formula	symmetry	system	functional	result
(11-20) SrTiO3 surface	R3m, No. 160	-	an ML model of the study of adsorption in HSE06 (starting from r2SCAN's structures)	OH adsorption energy (HSE06) 1.06 eV
Ta4Nb3WSi16	P222	(311) surface	an ML model of the study of adsorption in HSE06+D4 (starting from r2SCAN+rVV10's structures)	COOH adsorption energy (HSE06+D4) -1.77 eV
AlTi4As3	P63/mmc	(10-10) surface	an ML model of the study of adsorption in HSE06+D4 (starting from r2SCAN's structures)	CO adsorption energy (HSE06+D4) -1.67 eV
(311) AgV2O4 surface	Fd-3m, No. 227	-	ML-RPBE	RPBE ΔE_ads(*O) -0.63 eV